* SrSn$_{0.25}$Zr$_{0.75}$O$_{3}$/BaGe$_{0.5}$Sn$_{0.5}$O$_{3}$ heterojunction on a (001) BaSnO$_{3}$ substrate: an ML model of a dielectric-dependent hybrid+SOC (remark: this method failed a lab check) band offset CBM(BaSn$_{0.5}$Ge$_{0.5}$O$_{3}$) − CBM(SrZr$_{0.75}$Sn$_{0.25}$O$_{3}$) -4.01 eV
* KNb$_{0.5}$Ta$_{0.5}$O$_{3}$/Sr$_{0.5}$Ca$_{0.5}$Hf$_{0.25}$Sn$_{0.75}$O$_{3}$ heterojunction on a (001) BaSn$_{0.5}$Ge$_{0.5}$O$_{3}$ substrate: an ML model of a dielectric-dependent hybrid+SOC (remark: this method failed a lab check) band offset CBM(Sr$_{0.5}$Ca$_{0.5}$Hf$_{0.25}$Sn$_{0.75}$O$_{3}$) − CBM(KTa$_{0.5}$Nb$_{0.5}$O$_{3}$) 1.61 eV
* β-In$_{0.5}$Al$_{1.5}$O$_{3}$/β-Ga$_{0.75}$Al$_{1.25}$O$_{3}$ heterojunction on a (001) β-Al$_{0.25}$Ga$_{1.75}$O$_{3}$ substrate: an ML model of a dielectric-dependent hybrid+SOC (remark: this method failed a lab check) band offset CBM(β-Al$_{1.25}$Ga$_{0.75}$O$_{3}$) − CBM(β-Al$_{1.5}$In$_{0.5}$O$_{3}$) 0.31 eV
* LaLu$_{0.5}$Al$_{0.5}$O$_{3}$/KNbO$_{3}$ heterojunction on a (001) Ba$_{0.5}$Pb$_{0.5}$Hf$_{0.75}$Ge$_{0.25}$O$_{3}$ substrate: an ML model of a dielectric-dependent hybrid+SOC (remark: this method failed a lab check) band offset CBM(KNbO$_{3}$) − CBM(LaAl$_{0.5}$Lu$_{0.5}$O$_{3}$) -3.63 eV